Compound; Space group; Method; Remark; Highest Γ-point phonon frequency [cm^-1]
Cu2HgLaSeS3; Cm; ML-r²SCAN; without LO-TO splitting; 323
barium aluminate; P1; ML-r2SCANh; without LO-TO splitting; 919
Mg3CdTe4; P-43m; ML-r2SCAN+rVV10; without LO-TO splitting; 268
Rb3In2Ge2HCl14; P1; ML-r2SCANh; without LO-TO splitting; 1042
YRbTe2; R-3m; ML-HSE; without LO-TO splitting; 172
Ca5In2Sb6; Pbam; ML-r2SCAN+rVV10; without LO-TO splitting; 225
BaSrSiO4; P-3m1; ML-r²SCAN; without LO-TO splitting; 960
Hf2Mn2Al5Tl4Sb3Te11; I-42m; ML-r2SCAN+rVV10; without LO-TO splitting; 350